Sr2AlSiB3O10 (P-42m)
functional: ML-r²SCAN
minimum lattice thermal conductivity κ_min: 1.94 W/m·K

SnTiPt3 (C2)
functional: ML-r²SCAN
remark: probably metallic, and in good metals electrons carry most of the heat
minimum lattice thermal conductivity κ_min: 0.646 W/m·K

triclinic RhAs4P4 (P1)
functional: ML-r²SCAN
remark: probably metallic, and in good metals electrons carry most of the heat
minimum lattice thermal conductivity κ_min: 0.89 W/m·K

orthorhombic ZnZr2MgCa6Sr5 (Immm)
functional: ML-r²SCAN
remark: probably metallic, and in good metals electrons carry most of the heat
minimum lattice thermal conductivity κ_min: 0.362 W/m·K

Ag4Bi3InS8 (R-3m)
functional: ML-r²SCAN
minimum lattice thermal conductivity κ_min: 0.499 W/m·K

CaLaSb4 (P321)
functional: ML-r2SCAN+rVV10
remark: probably metallic, and in good metals electrons carry most of the heat
minimum lattice thermal conductivity κ_min: 0.417 W/m·K

CaSc3Cu2Ni10Rh20 (Cmmm)
functional: ML-r²SCAN
remark: probably metallic, and in good metals electrons carry most of the heat
minimum lattice thermal conductivity κ_min: 1.12 W/m·K

tetragonal MgCl2 (I41/acd)
functional: ML-r²SCAN
minimum lattice thermal conductivity κ_min: 0.666 W/m·K

tetragonal MnNiTe4O10 (P42/nbc)
functional: ML-r2SCAN+U
minimum lattice thermal conductivity κ_min: 0.808 W/m·K

CsOsO4 (Pbcn)
functional: ML-r²SCAN
minimum lattice thermal conductivity κ_min: 0.354 W/m·K

monoclinic Ti2Hf2N3 (C2/m)
functional: ML-r²SCAN
remark: probably metallic, and in good metals electrons carry most of the heat
minimum lattice thermal conductivity κ_min: 1.49 W/m·K

Y4Ru3Ag (R-3m)
functional: ML-r²SCAN
remark: probably metallic, and in good metals electrons carry most of the heat
minimum lattice thermal conductivity κ_min: 0.695 W/m·K

orthorhombic TaSnOs2Te8 (Cmmm)
functional: ML-r2SCAN+U
remark: probably metallic, and in good metals electrons carry most of the heat
minimum lattice thermal conductivity κ_min: 0.469 W/m·K

cubic RhMoZrHf (F-43m)
functional: ML-r²SCAN
remark: probably metallic, and in good metals electrons carry most of the heat
minimum lattice thermal conductivity κ_min: 0.84 W/m·K

hexagonal LaSiO3F (P-62c)
functional: ML-r²SCAN
minimum lattice thermal conductivity κ_min: 1.22 W/m·K

trigonal ZrNa2TeP2 (P-3m1)
functional: ML-r2SCAN+rVV10
minimum lattice thermal conductivity κ_min: 0.681 W/m·K